Values estimated by a neural network for possibly hypothetical materials (not calculations).

[ML-r2SCAN] K3CdO2(NO3) (space group P-1, #2): shear modulus = 9.9 GPa
[ML-r2SCAN] Cu8AgAl27As18Se18 (space group P21/m): shear modulus = 32.4 GPa
[ML-r²SCAN with HSE06's shift] a-Te0.59In0.41 (remark: a learned potential made the glass; this method failed a lab check): predicted optical band gap E_g from the Tauc plot = 0.90 eV
[ML-r²SCAN+rVV10] CsBCl3 (space group Pnnm, #58): effective hole mass = 5.8 mₑ